Approximate values from a learned model for possibly hypothetical materials (not calculations).

[ML-r²SCAN] rhombohedral Rh4As3Se5 (No. 146): compression modulus = 133 GPa
[ML-r²SCAN] monoclinic K2Sr10Sn3Sb4O27 (No. 6): compression modulus = 115 GPa
[ML-r²SCAN+U] rhombohedral TiGeO3 (No. 148): compression modulus = 34.9 GPa
[ML-r²SCAN] orthorhombic Sr3InP3 (No. 64): compression modulus = 46.0 GPa
[ML-r²SCAN] rhombohedral Pd2PtSn2Sb2 (No. 166): compression modulus = 105 GPa
[ML-r²SCAN] Ca2ThTi8MoO23 (P212121): compression modulus = 161 GPa
[ML-r²SCAN] cubic W3PtN (No. 221): compression modulus = 340 GPa
[ML-r²SCAN+rVV10] tetragonal Th10Zn2Re2Sn3Os3 (No. 123): compression modulus = 100 GPa